Estimates, from a fitted model

For each compound: ML-estimated Debye temperature θ_D [K]; ML-estimated volume per atom [Å³]; ML-estimated polycrystalline bulk modulus [GPa]
Na4Zr7 238 27 37.2
CePr₂Co₁₂Si₅Ge₄ 443 14.1 152
Mo₂Ti₂RhC₃ 583 11.3 266
NbSFe₂ 398 13.1 179
NdTe₃B 181 29 37.0
Rb₂MgTlSiF₉ 293 15.4 42.8
CaSe2O7 307 14.9 35.5
P6₃/mmc NiTiN 565 10.1 223
I4/mmm DySiNi₂B₂ 454 12.1 171
CeV₆Sb₆ 298 19.8 88
Sb2PdPt 199 20 117
I4/mmm SrCu₂As₁.₀₈Sb₀.₉₂ 227 21 62
NaHI₂ 120 33 10.5
NbO₁.₇₂Te₀.₂₈ 369 14.1 123
Mn₂SiIr₃ 315 13.7 232
LaNi₄Sb₁₂ 271 23 86
Cr₆Co₆O 492 11.4 211
Mn₁.₃₅Ge₀.₈Ir₅B₂ 297 12.5 272
Ni₀.₉Co₀.₁S₂ 421 15.5 87
Mo₄.₂Re₀.₈P₃ 418 14.1 243
TaFe₁.₂₅Pt₀.₇₅ 318 14.3 251
Fm-3m Al₀.₅Ga₀.₅ 301 17.5 68
As₂W₂Se₃S₄ 196 23 31.5
La₁₁Ga₉Ir₄ 204 25 68